Compound, Symmetry, Case, Functional, Remark, Transition level ε(-/0) measured down from the CBM [eV]
RbAsH2Cl8, "P-1, triclinic", hydrogen self-interstitial, ML-HSE06, further charges may be stable, 0.9
AgInSe2, "I-42d, tetragonal", magnesium-on-indium substitution, ML-HSE06, further charges may be stable, 0.9